Surrogate-model predictions

At the estimated HSE06 level, In on Hf's site next to a vacancy of Hf in monoclinic HfO2 (P21/c) (remark: shallow levels aren't counted) shows a transition level above valence band (0/-1) of 1.14 eV.